PbBi6PtF12 [R-3] was studied in ML-r2SCAN+rVV10, where its predicted dE_g/d ln V equals 0.82 eV.
Within ML-r²SCAN, LiZn2Sb7O20 [I-43m] is found to have a phonon free energy Fph(50 K) of 73.4 meV atom⁻¹.
H12 I2 N8 Se1 [C2/c, monoclinic] was studied in ML-r2SCAN+rVV10, where its Debye-averaged speed of sound equals 1.72 km/s.
Within ML-r2SCAN+U, Ge1 Ni2 O6 Sn1 [R3, rhombohedral] (at 300 K) is found to have a lattice thermal conductivity κl in the c direction of 16.6 W/m-K.